Within ML-HSE06 with spin–orbit coupling, the GaAs/AlSb heterojunction grown on GaAs(001) (remark: this method failed a lab check) is found to have a valence-band offset (GaAs minus AlSb) of -0.7 eV.

Within ML-HSE06 on a learned potential's paths, Li migration by the vacancy mechanism in K2Li2SnS4 (Fddd) (charge: 1, path: the easiest) is found to have an E_m of 0.5 eV.

a-SiO2/(Bi,Ga)O_x/a-HfO2 (Bi:Ga = 50:50 in the interlayer) was studied in ML-r2SCAN (remark: a learned potential made the glass; this method failed a lab check; the HfO2 is largely crystalline), where its threshold-voltage change (ΔV_TH) equals -0.38 V.

Within ML-r2SCAN on a learned potential's paths, tin vacancy hopping in orthorhombic K2Sn2O3 (Pnma, no. 62) (ion charge: 2, path: the easiest) is found to have an E_m of 1.0 eV.

Within ML-r2SCAN, tetragonal HfPd5P (P4/mmm, no. 123) is found to have an E_form of -0.7 eV/atom.

monoclinic Al3CdIn3Hg2S12 (C2, no. 5) was studied in ML-r2SCAN+rVV10, where its directionally averaged lattice thermal conductivity κ_l at 300 K for a monoisotopic composition (Peierls–Boltzmann equation, r2SCAN) equals 1.4 W/m-K.

In0.125Ga0.875As0.25Sb0.75/In0.625Al0.375As0.25P0.75 on AlAs0.375Sb0.625(001) was studied in ML-HSE06 with spin–orbit coupling (remark: this method failed a lab check), where its valence-band offset (In0.125Ga0.875As0.25Sb0.75 minus In0.625Al0.375As0.25P0.75) equals 0.9 eV.

Cr2Rh6Pd (C2/m) was studied in ML-r2SCAN, where its G equals 117 GPa.

Within ML-r2SCAN, cubic ScTiCuZn (110) (F-43m, no. 216) is found to have a work function Φ of 3.8 eV.

the PtTe/ML Sb2Te3 junction was studied in ML-r2SCAN+rVV10, where its unrelaxed work of separation W_sep equals 0.3 J m⁻².

the crystalline Cd/HfO2 interface, interfacial oxygen 2 nm⁻² was studied in ML-r2SCAN (remark: a learned potential made the glass; this method failed a lab check), where its effective work function equals 4.8 eV.

amorphous As33Ge20Se33Si14 was studied in ML-r2SCAN+D3 (remark: a learned potential made the glass), where its predicted band gap excluding tail states equals 1.5 eV.

Within ML-r2SCAN, dilute-limit Cr incorporation in hexagonal titanium (Ti) (P6/mmm, no. 191) is found to have an E_sol relative to the pure solute element of 0.6 eV.

Within ML-r2SCAN, dilute-limit Ag incorporation in platinum (Pt) is found to have an E_sol relative to the pure solute element of 0.1 eV.

La2NiAuN (P4/mmm) was studied in ML-r2SCAN, where its G equals 39 GPa.

triclinic Cu4Pd9Al24 (P-1, no. 2) was studied in ML-r2SCAN, where its intraband plasma frequency equals 4.8 eV.

monoclinic Zr2TiO6 (10-1) (P2_1/c, no. 14) was studied in ML-r2SCAN, where its specific surface energy equals 1.2 J m⁻².

bilayer OsSeS was studied in ML-r2SCAN+rVV10 (remark: this method failed a lab check), where its work of separation W_sep equals 0.44 J m⁻².

Within ML-r2SCAN, rhombohedral LiBa3SbO6 (R-3c, no. 167) (remark: without LO-TO splitting) is found to have a maximum zone-center phonon frequency (no LO-TO splitting) of 632 cm^-1.

Within ML-r2SCAN, HfMnSn (P63/mmc) is found to have an intraband plasma frequency of 3.8 eV.

Within ML-HSE06, orthorhombic Lu2Cr3O12 (C222, no. 21) is found to have a predicted bandgap of 3.5 eV.

Within ML-r2SCAN+U, BaV2O6 (Pnma) is found to have a predicted bandgap of 3.1 eV.

Within ML-HSE06, tetragonal Ag4(SO4)W (I-42m, no. 121) is found to have an ε_∞ of 4.6.

Al2Te2Se (R-3m) was studied in ML-r2SCAN+rVV10, where its mean linear CTE at 300 K equals 14 ppm/K.

YAu on top of AlN(0001) was studied in ML-r2SCAN with HSE06 band edges (remark: this method failed a lab check), where its Φ_Bn equals 2.7 eV.

Al3Sc(111) on BaWO4(001) (scheelite structure) was studied in ML-r2SCAN+rVV10 (remark: this method failed a lab check), where its W_sep equals 0.7 J m⁻².

Within ML-r2SCAN+rVV10 with HSE06 band edges, the ZrSiS/ML SnSe2 junction (remark: this method failed a lab check) is found to have a Φ_Bn of 0.2 eV.

the crystalline FeAlC2/ZrO2 interface was studied in ML-r2SCAN (remark: a learned potential made the glass), where its unrelaxed work of separation equals 2.7 J m⁻².

monoclinic Al2InCu3Bi2Se8 (P2_1, no. 4) was studied in ML-r2SCAN, where its G equals 18 GPa.

trigonal Cs3Ag2CdBr9 (P-3m1, no. 164) was studied in ML-r2SCAN+rVV10, where its G equals 13 GPa.

amorphous Si83Sc17 oxide was studied in ML-HSE06 (remark: a learned potential made the glass), where its predicted band gap (tail states included) equals 5.8 eV.

amorphous Ag14Sb9Te77 was studied in ML-r2SCAN+rVV10 (remark: a learned potential made the glass), where its mass density equals 6.3 g cm⁻³.